Estimates, from a fitted model

Each compound, then its ML-estimated band gap [eV]
GaAs0.14P0.86: 2.12
K2V0.92Nb0.08AgS4 (Fddd): 1.86
As3BaCo2O12Sc: 3.08
Cu3TaTe3S: 1.63
La0.34Ti1.66O2.28N0.66 (Imma): 0.61
Sn0.96Pb0.04I2: 2.32
Sm2.3Ga1.7S6: 2.51
SmAgZnAs0.8P1.2: 0.72